Estimated by a model fitted to DFT

2H-MoS2, nearest-neighbour pair of F on the S sublattice and Br occupying one S site by ML-estimated HSE06 (remark: shallow levels aren't counted) -> +1/0 ionization level above the VBM 0.82 eV
wurtzite GaN in P63mc, Ti_Ga substitutional defect directly beside an interstitial O atom by surrogate HSE06 (remark: shallow levels aren't counted) -> thermodynamic +1/-1 level above the valence band 2.1 eV
diamond cubic Si in Fd-3m, Pd on the Si site next to a Ni atom at an interstitial site by estimated HSE06 (remark: shallow levels aren't counted) -> (+1/0) level measured from the valence band maximum 0.27 eV
bixbyite Y2O3, Ca-on-Y substitution in the first coordination shell of the S_O substitutional defect by ML-predicted HSE06 (remark: shallow levels aren't counted) -> +5/+3 thermodynamic level (from VBM) 0.37 eV